Machine-learned estimates follow: all values approximate what the named method would give, and none is a calculation or measurement. Some random noise has been added.

For a substitutional C atom at the NbAu2/Si(111) interface (remark: an idealized interface), the dopant segregation energy (positive if the dopant prefers the semiconductor interior to every interface site) at the ML-predicted r2SCAN level of theory is -0.3 eV.
Going by ML-predicted r2SCAN, the bulk-to-interface transfer energy (dopant energy at the best interface site minus that in the semiconductor) for the Zn-on-Si substitution at the interface of Si(110) with an overlayer of Mo3Ge (A15) (remark: an idealized interface) should be -2.04 eV.
Applied to Er on Si(110) with one S atom in an interstitial position at the interface (remark: an idealized interface), ML-predicted r2SCAN gives the bulk-to-interface transfer energy (dopant energy at the best interface site minus that in the semiconductor) as -3.9 eV.
Applied to the Pd interstitial located at the Ge(001)/VRh3 boundary (remark: an idealized interface), ML-predicted r2SCAN gives the segregation energy (dopant energy at the best interface site minus that inside the semiconductor) as -2.07 eV.
The table lists the ML-predicted r2SCAN bulk-to-interface transfer energy (dopant energy at the best interface site minus that in the semiconductor) for the C_Si substitutional defect at the plane of contact between ZrC (rock salt) and Si(111) (remark: an idealized interface) as -0.9 eV.
The table lists the ML-predicted r2SCAN bulk-to-interface segregation energy for N substituting for Si at the buried interface of ScNiGa2-covered Si(001) (remark: an idealized interface) as -2.96 eV.
The entry for an interface between Sb and Ge(001) containing the Pd_i defect (remark: an idealized interface) records the ML-predicted r2SCAN energy of segregation (dopant at the optimal interface site minus dopant in the semiconductor) as about -0.9 eV.
ML-predicted r2SCAN | the Be_Ge substitutional defect at the plane of contact between NiSi2 and Ge(110) (remark: an idealized interface) | interfacial segregation energy | -0.82 eV
The ML-predicted r2SCAN prediction for the segregation energy (minimum dopant energy over interface sites minus its energy within the semiconductor) of an interstitial vanadium atom at an interface site in the Sr5Si3/SiGe(001) stack (remark: an idealized interface) is -1.4 eV.
ML-predicted r2SCAN segregation energy (minimum dopant energy over interface sites minus its energy within the semiconductor) for the CoSi/Ge(111) interface with one P atom in place of a host Ge atom (remark: an idealized interface): -1.5 eV.
